README: all listed values are machine-learned estimates of what the stated method would give and should not be cited as calculations or measurements. Some random noise has been added.

Turning to the CoAl(110)/Hf-ended HfB2(0001) (aluminium diboride structure) interface after the addition of 1/2 ML of H (remark: not checked against measurements), the ML-estimated r2SCAN interfacial work of separation amounts to 2.4 J/m2.
For Pd(111) on SrSnO3(001) (orthorhombic perovskite structure) with O at 6.5 atoms per nm² between them (remark: this method failed a lab check: a work of adhesion's change between two substrates), we find the ML-estimated r2SCAN+rVV10 relaxed separation energy per unit area to be 1.2 J/m2.
System: wurtzite-type GaN(10-10) coated with AgMg(110), with a sheet density of 2.0e14 S atoms per cm² at the boundary (remark: this method failed its lab check); functional: ML-estimated r2SCAN+rVV10; work of separation (relaxed separated slabs minus the joined interface, per unit area, with the impurity on its preferred side): 1.1 J/m2.
The ML-estimated r2SCAN functional places the relaxed adhesion energy (work per area to split the interface, minimized over which surface keeps the impurity) for La(111) on rock salt-type TaC(110) with a sheet density of 1.1e15 H atoms per cm² where the two meet (remark: not checked against measurements) at 3.6 J/m2.
Estimated interfacial work of separation (both surfaces relaxed, impurity retained by the one that binds it more strongly) for Al-ended Ti2AlC(0001) (211 MAX structure) covered first with 1.1e15 O atoms per square centimetre and then with Zn(0001) (remark: this method has passed no lab check, and failed one on pairs that react) (ML-estimated r2SCAN+rVV10): 0.5 J/m2.
